Machine-learning estimates, not calculations

compound & theory & remark & work of separation W$_{sep}$ [J/m²] \\
\hline
cubic YMg(100) on cubic La(100) & ML-predicted r²SCAN+rVV10 & - & 2 \\
rhombohedral Ni$_3$C(11$\bar{2}$3) on cubic HfN(100) & ML-predicted r²SCAN+rVV10 & - & 3.2 \\
cubic Mo$_3$Ge(100) on tetragonal Zr$_3$Ge(100) & ML-predicted r²SCAN+rVV10 & - & 4 \\
Ca(001) on YB6(111) (calcium hexaboride structure) & ML-predicted r²SCAN+rVV10 & this method has passed no lab check, and failed one on pairs that react & 1.5 \\
orthorhombic Li$_2$PdO$_2$(001) on tetragonal ZnSnAs$_2$(100) & ML-predicted r²SCAN+rVV10 & - & 0.6 \\
cubic YIr$_2$(100) on hexagonal ScB$_2$(0001) & ML-predicted r²SCAN+rVV10 & - & 5 \\
Fm-3m PtSn2(110) on P-4m2 AlInP2(112) [zincblende (110)] & ML-predicted r²SCAN+rVV10 & this method failed a lab check: work of separation & 0.9 \\
orthorhombic BeSiN$_2$(100) on monoclinic ZrO$_2$(110) & ML-predicted r²SCAN+rVV10 & - & 2.1 \\